Learned estimates of DFT results for real and hypothetical materials (not calculations).

ML-r2SCAN meta-GGA gives non-crystalline Ge₀.₃₅W₀.₃₂In₀.₁₈Sn₀.₁₅O₂.₂₃ (remark: a learned potential made the glass) a static dielectric constant of 10.
ML-r2SCAN meta-GGA gives KAl₂SbO₆ (space group P2/m) (absolute temperature 300 K) an isotopically pure lattice thermal conductivity of 9 W/(m K).
ML-HSE06 hybrid DFT predicts that amorphous Al73Si18Ta9 oxide (remark: a learned potential made the glass) has a predicted gap with tail states of 5.3 eV.
ML-r²SCAN with HSE06 band edges gives Zr₃Ir deposited on c-BN(001) (remark: this method failed a lab check) an electron barrier of 3.5 eV.
ML-r²SCAN+rVV10 predicts that the (110) facet of Sc₃SnC (space group Pm3̄m) has a work function of 2.7 eV.
ML-r²SCAN+rVV10 predicts that non-crystalline indium gallium oxide (Ga/(In+Ga) = 0.03) (remark: a learned potential made the glass) has a formation energy of -1.8 eV/atom.
an ML model of a dielectric-dependent hybrid + SOC gives La0.5Y0.5Ga0.5Lu0.5O3/Ba0.5Sr0.5TiO3 on PbSnO3(001) (remark: this method failed a lab check) an electron barrier from the first layer into the second of -3.1 eV.
ML-DD-RSH-CAM predicts that P vacancy in Mg2SnGeP4 (space group I-4) (remark: further charges may be stable) has a transition level above valence band (+1/0) of 1.0 eV.
ML-HSE06 + SOC predicts that the interface of Si₀.₀₆₂₅Ge₀.₉₃₇₅ with Si, strained to AlAs₀.₆₈₇₅Sb₀.₃₁₂₅ (001) (remark: this method failed a lab check) has a hole barrier from the first layer into the second of 0.5 eV.
ML-r²SCAN+rVV10 predicts that Sc₈Si₃GeO₂₀ (space group I4/mmm) has a shear modulus of 85 GPa.
ML-HSE06 hybrid DFT predicts that FrCaSnIrCl₉ (space group Cmc2₁) has a predicted band gap of 1.1 eV.
ML-r²SCAN+rVV10 with HSE06 band edges predicts that the As_{Si} defect in InSi₂HSe₆ (space group I4̄2d) (in the growth limit that most favours this defect) (remark: further charges may be stable) has a formation energy with Fermi level in mid gap of 1.0 eV.
ML-r2SCAN meta-GGA predicts that the (210) facet of Ta₂RhB₂ (space group P4/mbm) has a surface energy of 3.0 J/m2.
ML-DFT (PBEsol) predicts that the (303̄1) facet of La₂Ga₃Ge (space group P6̄m2) has a surface energy of 1.1 J/m2.
ML-HSE06 hybrid DFT gives the V_{Ge} defect in Sr₃CaGe₂ (space group Ibam) (remark: further charges may be stable) a transition level above valence band (0/-1) of 0.9 eV.
ML-HSE06 hybrid DFT predicts that the (101̄1) facet of Cs₆AlSb₃ (space group P6₃/mmc) (from the bulk band edges) has an ionization energy of 2.3 eV.